Machine-learning estimates for real and hypothetical materials.

glassy silicon titanium oxynitride (Ti/(Si+Ti) = 0.27, N/(N+O) = 0.35) by ML-r2SCAN meta-GGA (remark: a learned potential made the glass) → energy of formation -2.2 eV per atom
glassy Sr₀.₆₈Si₀.₂₃Al₀.₀₉O₁.₂₇₅ by ML-r2SCAN meta-GGA (remark: a learned potential made the glass) → energy of formation -3.1 eV per atom
amorphous Sr71Al20Si9 oxide by ML-r2SCAN meta-GGA (remark: a learned potential made the glass) → energy of formation -3.1 eV per atom
glassy Ta₀.₄₉Si₀.₃₆Mg₀.₁₅O₂.₀₉₅ by ML-r2SCAN meta-GGA (remark: a learned potential made the glass) → energy of formation -2.9 eV per atom
amorphous As21Ge5Se57Te17 by ML-r2SCAN+D3 (remark: a learned potential made the glass) → energy of formation 0.0 eV per atom
glassy Ge₀.₂₄Sb₀.₁₅Se₀.₆₁ by ML-r2SCAN+D3 (remark: a learned potential made the glass) → energy of formation -0.2 eV per atom
glassy Ge₀.₃₁Se₀.₆₁S₀.₀₈ by ML-r2SCAN+D3 (remark: a learned potential made the glass) → energy of formation -0.2 eV per atom
glassy Al₀.₅₃Si₀.₄₁Sc₀.₀₆O₁.₇₀₅ by ML-r2SCAN meta-GGA (remark: a learned potential made the glass) → energy of formation -3.1 eV per atom
glassy Al₀.₇₁Si₀.₁₈Ti₀.₁₁O₁.₆₄₅ by ML-r2SCAN meta-GGA (remark: a learned potential made the glass) → energy of formation -3.1 eV per atom
amorphous Se68Mg32 oxide by ML-r2SCAN meta-GGA (remark: a learned potential made the glass) → energy of formation -1.9 eV per atom
glassy As₀.₃₃Se₀.₆₇ by ML-r2SCAN+D3 (remark: a learned potential made the glass) → energy of formation 0.0 eV per atom
amorphous As65Ta35 oxide by ML-r2SCAN meta-GGA (remark: a learned potential made the glass) → energy of formation -2.3 eV per atom